an ML model of a learned potential gives amorphous Ge38As8Se54 a ρ$_{mass}$ of 4.45 g/cm3. ML-r2SCAN+U gives ErSnIrSe6 [P-31c] a shear modulus G of 23.4 GPa. ML-HSE06 hybrid DFT gives Ca on K's site in K5AuP2 [P63/mmc] (remark: further charges may be stable) a trap level E$_t$ − E$_v$ (+1/0) of 1.14 eV. ML-r2SCAN meta-GGA gives Ti$_8$Ta$_4$Sn$_5$C$_8$ [P$\bar{6}$m2] a bulk modulus of 169 GPa. ML-HSE06 hybrid DFT gives Na$_2$In$_2$Te$_3$Se [C2] a predicted band gap of 2.17 eV. ML-r2SCAN+rVV10 with HSE06 band edges gives F-43m BeSe(110) on P-4m2 InGaAs2(100) [zincblende (110)] a VBO (film − the substrate) of -1.25 eV. ML-HSE06 hybrid DFT gives PdV3(AsO4)6 [P1] a predicted band gap of 2.13 eV. ML-r2SCAN+U predicts that PdMoF$_6$ [R$\bar{3}$] (remark: without LO-TO splitting) has a highest Γ-point phonon frequency of 600 1/cm. ML-r2SCAN meta-GGA predicts that the (10-14) surface of TaNb3Cr2Pd18 [R-3m] has a vacuum work function of 4.54 eV. ML-r2SCAN meta-GGA gives CoScTe$_6$ [R$\bar{3}$] a Drude plasma energy ħΩ_p of 2.74 eV. ML-r2SCAN+rVV10 predicts that Sc$_4$AsS$_3$ [I4/mmm] has a bulk modulus of 105 GPa. ML-r2SCAN+rVV10 gives Tl(0001) on Sr2TiO4(001) (K2NiF4 structure) (remark: this method failed a lab check) an interface separation energy of 0.56 J m⁻². ML-r2SCAN+rVV10 predicts that LaYbBe$_3$Se$_2$Br$_5$F$_3$ [P4/n] has a bulk modulus of 29.5 GPa. ML-r2SCAN+rVV10 gives the P2$_1$3 CoSi(110)/P4/nmm CaHCl(001) interface (remark: this method failed a lab check) a work of separation per unit area of 0.22 J m⁻². ML-r2SCAN meta-GGA gives MnFeSi$_5$ [Pm] a formation energy per atom of -0.14 eV per atom. ML-r2SCAN meta-GGA gives RhPd$_3$Pt$_3$Ga [P4/nmm] a predicted band gap of 0.00 eV.